Estimated by a model fitted to DFT

## ScGe(010)/Sn(101)
ML-r2SCAN+rVV10 results
interfacial work of separation: 1.42 J/m²

## Ba₂PCl(101̄4)/TeO₂(101)
ML-r2SCAN+rVV10 results
interfacial work of separation: 1.49 J/m²

## ThGe(100)/tetragonal MoO₂(001)
ML-r2SCAN+rVV10 results
interfacial work of separation: 1.97 J/m²

## hexagonal Co(101̄1)/Sb(0001)
ML-r2SCAN+rVV10 results
interfacial work of separation: 1.54 J/m²

## LaCuO₃(101̄4)/CoAl₂O₄(110)
ML-r2SCAN+rVV10 results
remark: this method failed a lab check: work of separation
interfacial work of separation: 2.83 J/m²

## ZrN(100)/ZrAl₃(101)
ML-r2SCAN+rVV10 results
interfacial work of separation: 2.18 J/m²

## Hf₂Te(001)/CaHBr(001)
ML-r2SCAN+rVV10 results
remark: this method failed a lab check: work of separation
interfacial work of separation: 0.37 J/m²

## Ba₂MgWO₆(110)/InP(110)
ML-r2SCAN+rVV10 results
interfacial work of separation: 0.72 J/m²

## FeSn(202̄1)/HfSi(210)
ML-r2SCAN+rVV10 results
interfacial work of separation: 2.28 J/m²

## NbSi₂(0001)/FeAl₃Si₂(110)
ML-r2SCAN+rVV10 results
interfacial work of separation: 2.95 J/m²

## SrIn₂O₄(101)/ScAlN₂(010) [wurtzite (10-10)]
ML-r2SCAN+rVV10 results
interfacial work of separation: 1.8 J/m²

## RbAu(110)/K₂Te(110)
ML-r2SCAN+rVV10 results
interfacial work of separation: 0.5 J/m²

## P-43m Cu3TaTe4(110) on Fm-3m KBr(110)
ML-r2SCAN+rVV10 results
interfacial work of separation: 0.45 J/m²

## Zr(101̄0)/Tc(101̄1)
ML-r2SCAN+rVV10 results
interfacial work of separation: 4.94 J/m²

## Ag₂F(011̄1)/AgAlTe₂(101)
ML-r2SCAN+rVV10 results
remark: this method failed a lab check: work of separation
interfacial work of separation: 0.93 J/m²

## Cr₃C₂(001)/NiSb(0001)
ML-r2SCAN+rVV10 results
interfacial work of separation: 3.93 J/m²

## Mo₂GaC(0001)/CdTe(111)A
ML-r2SCAN+rVV10 results
remark: this method failed a lab check: work of separation
interfacial work of separation: 2.23 J/m²

## Ru(0001) on KCl(110) (rock salt structure)
ML-r2SCAN+rVV10 results
remark: this method failed a lab check: a work of adhesion's change between two substrates
interfacial work of separation: 0.58 J/m²

## I-4 Ti3Ge(101) on P3121 GeO2(10-10)
ML-r2SCAN+rVV10 results
remark: this method failed a lab check: work of separation
interfacial work of separation: 3.61 J/m²

## Au(100)/WSe₂(0001)
ML-r2SCAN+rVV10 results
remark: this method failed a lab check: work of separation
interfacial work of separation: 0.79 J/m²

## NdSe(100)/ZnGa₂O₄(100)
ML-r2SCAN+rVV10 results
remark: this method failed a lab check: work of separation
interfacial work of separation: 2.5 J/m²

## VNi₃(101)/InS(100)
ML-r2SCAN+rVV10 results
remark: this method failed a lab check: work of separation
interfacial work of separation: 2.86 J/m²

## TiSi₂(021) (Cmcm)/Au(110)
ML-r2SCAN+rVV10 results
interfacial work of separation: 2.63 J/m²

## TiN(100)/HoTl(110)
ML-r2SCAN+rVV10 results
interfacial work of separation: 1.64 J/m²